These calculated values have been blurred a little, so none is exact.

Modelling an Al vacancy defect neighboring Be on the Al site (Vac_Al–Be_Al) in zinc-blende aluminium arsenide (F4̄3m) (remark: the host may rearrange around Be_Al–v_Al(0); Be_Al–v_Al can rearrange into a lower defect; v_Al can rearrange into a lower defect) with approximate HSE06, one finds that the association energy for neutral defects (positive means attraction) is 1.59 eV.
For the highest transition-state energy among solute hops of vacancy-mediated Al diffusion on the Mg sublattice in rock-salt magnesia (1- charge state), approximate HSE06 yields about 1.72 eV.
For a system consisting of the PbBi₂Te₄/GaTe vdW heterojunction (remark: this method failed a lab check: barrier for holes), the approximate r2SCAN+rVV10 with HSE06 band edges valence band offset of GaTe with respect to PbBi₂Te₄ is about -0.03 eV.
The entry for In₀.₂₅Ga₀.₇₅As on (001) GaAs with Sb substitution for As at the interface (1.56·10¹⁴ at./cm²) records the approximate HSE06 energy to transfer the dopant from the In₀.₂₅Ga₀.₇₅As interior to the interface as -0.07 eV.
For a system consisting of V₃Pt on top of diamond(001) (remark: this method failed its lab check), the approximate r2SCAN with HSE06 band edges Schottky barrier height for electrons is 3.8 eV.
Entry for cubic PbSe(100) with a tetragonal PtS(101) overlayer: approximate r2SCAN+rVV10 with HSE06 band edges valence band offset of PtS with respect to PbSe = -0.5 eV.
With approximate r2SCAN (VASP, relaxed), the electron Schottky barrier shift Δφ_Bn for an amorphous Ti₀.₅₀(Si,Ge)0.50 contact on Si₀.₅Ge₀.₅ (sample 17) with As next to 3 Ti, 2 Ge and 2 Si atoms at void site 3 of the film is 0.15 eV.
According to approximate r2SCAN, the band offset shift (In₀.₂₅Ga₀.₇₅N − GaN) for Ga- or In-site B at the In₀.₂₅Ga₀.₇₅N-on-GaN(0001) interface (2.85·10¹⁴ at./cm²) equals -0.16 eV.
Estimated minimum energy found with respect to the nearest pair for charge +1 and defect–defect distance 3.73 Å for F on N's site next to Zn on Ga's site in wurtzite GaN (P63mc) (approximate r2SCAN): 0.6 eV.
According to approximate HSE06, the metastable (0/−1) defect level below the bottom of the conduction band for interstitial H in Si2N2O (Cmc21) equals 3.50 eV.
Evaluating the association energy for neutral defects (positive means attraction) for B on Ga's site next to Te on As's site in zinc-blende GaAs (F-43m) with approximate HSE06 gives 0.1 eV.
